Predictions of a model fitted to DFT for materials that may not exist:

compound; symmetry; system; method; remark; result
CuFe2S3; Pnma, no. 62; -; ML-r²SCAN; -; r2SCAN high-frequency relative permittivity 13.2
Li2TeO4; Fd-3m, no. 227; (1 0 0) facet; ML-r²SCAN; -; ionisation energy 7.49 eV
amorphous Sb64Sc30Al6 oxide; -; -; ML-r²SCAN; a learned potential made the glass; estimated gap with tail states 2.88 eV
CuNb on top of amorphous ZrO2; -; -; ML-r²SCAN; "a learned potential made the glass; this method failed a lab check"; EWF 3.98 eV
amorphous La46Al37Nb17 oxide; -; -; ML-r2SCAN with HSE06's shift; "a learned potential made the glass; this method failed a lab check"; estimated Tauc band gap 4.85 eV
Ba6Tl2OSr; P-4m2, no. 115; -; ML-r2SCAN+rVV10; -; G-modulus 12.7 GPa
tetragonal Ti2N(110)/monoclinic CaGa4O7(100); -; -; ML-r2SCAN+rVV10 with HSE06 band edges; this method failed a lab check; n-type Schottky barrier height 0.32 eV
CuSe2Cl bilayer; -; -; ML-r2SCAN+rVV10; this method failed a lab check; separation energy per unit area 0.284 J/m2